Machine-learning estimates, not calculations

With estimated HSE06, we obtain for an iodine-for-oxygen substitution neighboring vanadium in an interstitial position in polar orthorhombic HfO2 [Pca21, no. 29] (remark: shallow levels aren't counted) a transition level above valence band (+6/+4) of 0.57 eV.
With surrogate HSE06, we obtain for the nearest-neighbour configuration of interstitial Mn and I substituting for N in wurtzite AlN (remark: shallow levels aren't counted) a (+4/+3) level measured from the valence band maximum of 1.31 eV.
Calculations on substitutional K on the C site next to the K_i defect in 4H-SiC [P63mc] with ML-HSE06 (remark: shallow levels aren't counted) yield a location of ε(0/-1) above the valence band edge of 1.72 eV.
With ML-predicted HSE06, we obtain for a nearest-neighbor pair of C replacing an O atom and a Br atom occupying an O site in α-quartz SiO2 (remark: shallow levels aren't counted) a transition level above valence band (+3/+1) of 1.17 eV.
With ML-predicted HSE06, we obtain for a nearest-neighbor pair of an O interstitial and a S atom occupying an O site in bixbyite In2O3 (remark: shallow levels aren't counted) a transition level above valence band (+2/0) of 2.06 eV.
Calculations on one O atom in an interstitial position immediately neighbouring substitutional Sc on the Zr site in m-ZrO2 with ML-HSE06 (remark: shallow levels aren't counted) yield a ε(+1/0) − E_V of 1.28 eV.
Calculations on a single Cu atom replacing Al in the first coordination shell of N at a site normally held by O in corundum (Al2O3) with surrogate HSE06 (remark: shallow levels aren't counted) yield a thermodynamic charge transition level (-2/-3) from the valence band of 4.93 eV.
Calculations on the B_C-Ga_C complex in C [Fd-3m] with surrogate HSE06 (remark: shallow levels aren't counted) yield a transition level for +1/0 relative to the VBM of 0.13 eV.
Calculations on the Ga_In-O_P complex in zinc-blende InP with ML-HSE06 (remark: shallow levels aren't counted) yield a 0/-1 ionization level above the VBM of 1.3 eV.
With ML-predicted HSE06, we obtain for Hf on Cd's site next to a vacancy of Te in zinc-blende CdTe (remark: shallow levels aren't counted) an energy of the +2/+1 transition above the valence band top of 1.35 eV.
With ML-estimated HSE06, we obtain for a nearest-neighbor pair of Mo substituting for B and a Mg atom occupying a B site in bulk hexagonal BN (remark: shallow levels aren't counted) a thermodynamic +1/0 level above the valence band of 2.13 eV.
With ML-predicted HSE06, we obtain for the 1NN complex of the Au_Si substitutional defect with one Ag atom in place of a host Si atom in Si-I (remark: shallow levels aren't counted) a ε(-1/-2) above the valence band maximum of 1.05 eV.